Hf7Ag5IrRh5 (Cm) by ML-r2SCAN → electrical resistivity at 300 K 34.8 μΩ·cm
SmTiGe (P4/nmm) by ML-r2SCAN → electrical resistivity at 300 K 58 μΩ·cm
Mn7Ni9 (I4/mmm) by ML-r2SCAN → electrical resistivity at 300 K 10.2 μΩ·cm
Hf8C4N (R-3m) by ML-PBEsol → electrical resistivity at 300 K 36.5 μΩ·cm
Fe2CoGaN (Cm) by ML-r2SCAN → electrical resistivity at 300 K 61 μΩ·cm
Ta7NbIn4N8 (P21/c) by ML-r2SCAN → electrical resistivity at 300 K 41.0 μΩ·cm
Hf3C2 (P1) by ML-PBEsol → electrical resistivity at 300 K 33.0 μΩ·cm
Y3GaGe3 (Imm2) by ML-r2SCAN → electrical resistivity at 300 K 42.7 μΩ·cm
PuPd (Fm-3m) by ML-PBEsol → electrical resistivity at 300 K 34.1 μΩ·cm
ScCuAl5 (P4/mmm) by ML-r2SCAN → electrical resistivity at 300 K 11.5 μΩ·cm
Ba9Sr3Zn3Pt7 (I-4m2) by ML-r2SCAN → electrical resistivity at 300 K 100 μΩ·cm
Ca2Y3AlCo10B2 (Imm2) by ML-PBEsol → electrical resistivity at 300 K 74 μΩ·cm
Sr2Cu3Sn5 (Ibam) by ML-r2SCAN → electrical resistivity at 300 K 27.3 μΩ·cm
CuNiSi4 (P4/mmm) by ML-r2SCAN → electrical resistivity at 300 K 8.1 μΩ·cm
Ge4Si3AsTe4 (P-42m) by ML-r2SCAN → electrical resistivity at 300 K 36.6 μΩ·cm
Mg4Au2Sn (R-3m) by ML-r2SCAN → electrical resistivity at 300 K 14.7 μΩ·cm
Ca5HgBi8 (Pbcn) by ML-r2SCAN → electrical resistivity at 300 K 99 μΩ·cm
La5Mg4Ge4 (I4/m) by ML-r2SCAN → electrical resistivity at 300 K 123 μΩ·cm
PrCo2Si2 (I4/mmm) by ML-r2SCAN → electrical resistivity at 300 K 16.3 μΩ·cm
Tb2Ni3Rh5 (Ibam) by ML-r2SCAN → electrical resistivity at 300 K 56 μΩ·cm
Mg2Mn3V5Cr10 (Cmcm) by ML-r2SCAN → electrical resistivity at 300 K 47 μΩ·cm
Tb2Ni3Si5 (Ibam) by ML-r2SCAN → electrical resistivity at 300 K 22.2 μΩ·cm
La6RuSb2 (P-62m) by ML-r2SCAN → electrical resistivity at 300 K 222 μΩ·cm
Ir7Se4 (P21212) by ML-r2SCAN → electrical resistivity at 300 K 93 μΩ·cm
AuCAs (P2/m) by ML-r2SCAN → electrical resistivity at 300 K 17.2 μΩ·cm
Pa3Cu5GeC6 (Pm) by ML-r2SCAN → electrical resistivity at 300 K 67 μΩ·cm
Si3C2N (Immm) by ML-r2SCAN → electrical resistivity at 300 K 11.0 μΩ·cm
TbNiIn (P-62m) by ML-r2SCAN → electrical resistivity at 300 K 51 μΩ·cm
Ti3TlO (P1) by ML-r2SCAN → electrical resistivity at 300 K 102 μΩ·cm
ScFe3B4 (Pmm2) by ML-PBEsol → electrical resistivity at 300 K 56 μΩ·cm
HfTiN (Cmmm) by ML-r2SCAN → electrical resistivity at 300 K 26.4 μΩ·cm
Au5HgP (P4/mmm) by ML-PBEsol with spin–orbit coupling → electrical resistivity at 300 K 17.7 μΩ·cm